Within ML-r2SCAN with HSE06 band edges, the Ni2In/β-Ga2O3(001) interface (remark: this method failed a lab check) is found to have an n-SBH of 0.89 eV.
Within ML-r2SCAN+rVV10 with HSE06 band edges, P3121 BaZnO2(01-12) on Fm-3m SrS(100) is found to have a valence band offset Ev(film) − Ev(substrate) of -0.55 eV.
a-La2Si2O7 in contact with single-layer MoSe2 was studied in ML-r2SCAN with hybrid band edges (remark: a learned potential made the glass; this method failed a lab check), where its ΔEc (insulator relative to the semiconductor) equals 2.94 eV.
Ba2CrWO6 (I4/mmm) was studied in ML-r2SCAN+U and HSE06, where its static εr equals 23.8.